{"formula": "C9H15PO4", "sg": "P-1", "xc": "ML-r2SCAN+rVV10 shifted to the HSE06 gap", "predicted E_onset − Eg [eV]": 0.078}
{"formula": "Ba21Sr3Si14P32S2", "sg": "P21/c", "xc": "ML-r2SCAN+rVV10 shifted to the HSE06 gap", "predicted E_onset − Eg [eV]": 0.323}
{"formula": "Mn2SbAs3Se8", "sg": "C2/c", "xc": "ML-r2SCAN+rVV10 shifted to the HSE06 gap", "predicted E_onset − Eg [eV]": 0.235}
{"formula": "Na2B4O7", "sg": "I41cd", "xc": "ML-r2SCAN shifted to the HSE06 gap", "predicted E_onset − Eg [eV]": 0.545}
{"formula": "RbWO2(PO4)", "sg": "P21/c", "xc": "ML-r2SCAN shifted to the HSE06 gap", "predicted E_onset − Eg [eV]": 0.074}
{"formula": "KHoP4O12", "sg": "P21/c", "xc": "ML-r2SCAN shifted to the HSE06 gap", "remark": "4f levels left out", "predicted E_onset − Eg [eV]": 0.702}
{"formula": "Sr5AlZr3NbSi5O25", "sg": "P-1", "xc": "ML-r2SCAN shifted to the HSE06 gap", "predicted E_onset − Eg [eV]": 0.116}
{"formula": "BaSrGaMoF10", "sg": "Pnma", "xc": "ML-r2SCAN+U shifted to the HSE06 gap", "predicted E_onset − Eg [eV]": 1.583}
{"formula": "Fr6RbBa5Ta9O31", "sg": "I4/mmm", "xc": "ML-r2SCAN shifted to the HSE06 gap", "predicted E_onset − Eg [eV]": 1.084}
{"formula": "ZnMn5Se6", "sg": "C2/m", "xc": "ML-r2SCAN shifted to the HSE06 gap", "predicted E_onset − Eg [eV]": 0.802}
{"formula": "LiFePrH6", "sg": "P-1", "xc": "ML-r2SCAN shifted to the HSE06 gap", "remark": "4f levels left out", "predicted E_onset − Eg [eV]": 0.215}
{"formula": "ordered Ba0.0625Ca0.9375GeO3", "sg": "Cm", "xc": "ML-r2SCAN shifted to the HSE06 gap", "predicted E_onset − Eg [eV]": 0.493}
{"formula": "CsBaCoF6", "sg": "Imma", "xc": "ML-r2SCAN+U shifted to the HSE06 gap", "predicted E_onset − Eg [eV]": 0.132}
{"formula": "ZnPdF4", "sg": "P4/n", "xc": "ML-r2SCAN shifted to the HSE06 gap", "predicted E_onset − Eg [eV]": 0.152}
{"formula": "orthorhombic Sc2Mo3O12", "xc": "ML-r2SCAN shifted to the HSE06 gap", "predicted E_onset − Eg [eV]": 0.103}
{"formula": "LaAlTe3", "sg": "Pnma", "xc": "ML-r2SCAN+rVV10 shifted to the HSE06 gap", "predicted E_onset − Eg [eV]": 0.456}